{"formula": "Cd2OS", "sg": "I-42d, tetragonal", "xc": "ML-r2SCAN", "mean electron effective mass [electron masses]": 0.12}
{"formula": "HfO2 with a NbAg overlayer", "xc": "ML-r2SCAN", "remark": "a learned potential made the glass", "unrelaxed work of separation [J/m²]": 0.9}
{"formula": "Na2Sr2Cr2SbO10", "sg": "P212121", "xc": "ML-r2SCAN+U and HSE06", "electronic permittivity": 3.5}
{"formula": "Y3PtIn4", "sg": "I4/mmm", "xc": "ML-r2SCAN", "resistivity at 300 K [μΩ cm]": 35}
{"formula": "Be6Sb5As2P9", "sg": "P63mc, hexagonal", "case": "(10-11) face", "xc": "an ML model of the study of adsorption in HSE06+D4 (starting from r2SCAN+rVV10's structures)", "adsorption energy of CH3 by HSE06+D4 [eV]": -0.1}
{"formula": "Ca3Tl4In2Au3", "sg": "P-31c, trigonal", "xc": "ML-PBEsol + spin-orbit coupling", "resistivity at 300 K [μΩ cm]": 42}
{"formula": "Li5Cu(AcO4)2F2", "sg": "P21/c", "xc": "ML-HSE06", "predicted band gap [eV]": 2.5}
{"formula": "Li4NO3", "sg": "C2/m, monoclinic", "xc": "ML-r2SCAN", "bulk modulus [GPa]": 63}